Output of a DFT surrogate for materials that may not exist (not first-principles results)

an ML model of a dielectric-dependent hybrid + spin-orbit coupling gives the KNbO3/Ba0.5Pb0.5TiO3 interface, coherently strained to (001)-oriented NaTaO3 (remark: this method failed a lab check) a band offset CBM(Ba0.5Pb0.5TiO3) − CBM(KNbO3) of 0.53 eV.

an ML model of a dielectric-dependent hybrid + spin-orbit coupling gives the β-(Al0.375Ga0.625)2O3/β-Al1.25In0.5Ga0.25O3 interface, coherently strained to (010)-oriented β-Al0.75Ga1.25O3 (remark: this method failed a lab check) a band offset CBM(β-Al1.25In0.5Ga0.25O3) − CBM(β-Al0.75Ga1.25O3) of -0.49 eV.

an ML model of a dielectric-dependent hybrid + spin-orbit coupling gives the β-Al0.25In0.5Ga1.25O3/β-(Al0.625Ga0.375)2O3 interface, coherently strained to (−201)-oriented β-In0.25Ga1.75O3 (remark: this method failed a lab check) a band offset CBM(β-Al1.25Ga0.75O3) − CBM(β-Al0.25In0.5Ga1.25O3) of 0.93 eV.

an ML model of a dielectric-dependent hybrid + spin-orbit coupling gives the Ba0.5Ca0.5Zr0.5Hf0.5O3/LaYO3 interface, coherently strained to (001)-oriented SrTiO3 (remark: this method failed a lab check) a band offset CBM(LaYO3) − CBM(Ba0.5Ca0.5Zr0.5Hf0.5O3) of 1.60 eV.